Values estimated by a neural network for real and hypothetical materials (not simulated directly)

| formula | symmetry | case | method | remark | result |
|---|---|---|---|---|---|
| C2 Fe2 La1 | I4/mmm | (001) surface plane | ML-r2SCAN | - | E_surf 1.55 J m-2 |
| Ir(111)/1L-PtS2 junction | - | - | ML-r²SCAN+rVV10 | - | unrelaxed interfacial cleavage energy 1.78 J m-2 |
| amorphous W76Si16P8 oxide | - | - | ML-r²SCAN+rVV10 | a learned potential made the glass | mass per unit volume 4.74 g/cm^3 |
| Ca4 Si1 Te2 | Cc | - | ML-r²SCAN+rVV10 | - | hole effective mass 0.94 m_0 |